The (112̄0) face of CuLa₃SeS₇ (P6₃) (from the bulk band edges) was studied in ML-r²SCAN, where its ionization energy equals 4.17 eV.
An O interstitial in neodymia (Ia3̄) was studied in ML-r2SCAN with HSE06 band edges (remark: further charges may be stable; 4f levels left out), where its transition level above valence band (+1/0) equals 0.64 eV.
Within ML-r²SCAN, a crystalline NbWC₂/a-Al₂O₃ gate stack, interfacial oxygen 4.5 nm⁻² (remark: a learned potential made the glass) is found to have a unrelaxed work of separation of 2.05 J/m².
β-Al1.5Ga0.5O3/β-Al0.75In0.25GaO3 on β-Al0.5Ga1.5O3(010) was studied in an ML model of a dielectric-dependent hybrid+SOC (remark: this method failed a lab check), where its electron barrier from the first layer into the second equals -1.03 eV.